Learned estimates of DFT results (not simulated directly)

melt-quenched amorphous Ge–As–Se–S (17 at.% Ge, 14 at.% As, 31 at.% Se and 38 at.% S) | ML-HSE06 (remark: a learned potential made the glass) | predicted gap without tail states 2.71 eV
melt-quenched amorphous La-Si-O-N (cation ratio La:Si = 77:23, N/(N+O) = 0.3) | ML-HSE06 (remark: a learned potential made the glass) | predicted gap with tail states 3.58 eV
melt-quenched amorphous Ge–As–Se (30 at.% Ge, 6 at.% As and 64 at.% Se) | ML-HSE06 (remark: a learned potential made the glass) | predicted gap without tail states 2.19 eV
melt-quenched amorphous Mg0.7Al0.21Si0.09Ox | ML-r²SCAN (remark: a learned potential made the glass) | predicted gap with tail states 3.63 eV
melt-quenched amorphous Si–As–Te–Se (16 at.% Si, 15 at.% As, 10 at.% Te and 59 at.% Se) | ML-HSE06 (remark: a learned potential made the glass) | predicted gap without tail states 2.28 eV
melt-quenched amorphous Ta0.54Ga0.38Al0.08Ox | ML-HSE06 (remark: a learned potential made the glass) | predicted gap with tail states 4.75 eV
amorphous Ge96Al4 oxynitride with 7% N | ML-HSE06 (remark: a learned potential made the glass) | predicted gap with tail states 4.15 eV
melt-quenched amorphous Si–As–Se–S (54 at.% Si, 11 at.% As, 4 at.% Se and 31 at.% S) | ML-r²SCAN+D3 (remark: a learned potential made the glass) | predicted gap without tail states 1.85 eV
amorphous Ga46Sr32S22 oxide | ML-r²SCAN (remark: a learned potential made the glass) | predicted gap with tail states 3.71 eV
melt-quenched amorphous As–Sb–Se (29 at.% As, 14 at.% Sb and 57 at.% Se) | ML-HSE06 (remark: a learned potential made the glass) | predicted gap without tail states 2.05 eV
amorphous Ge39Mg17Se21S23 | ML-HSE06 (remark: a learned potential made the glass) | predicted gap without tail states 2.20 eV
melt-quenched amorphous Si-Mg-Ti-O-N (cation ratio Si:Mg:Ti = 46:45:9, N/(N+O) = 0.19) | ML-r²SCAN (remark: a learned potential made the glass) | predicted gap with tail states 2.60 eV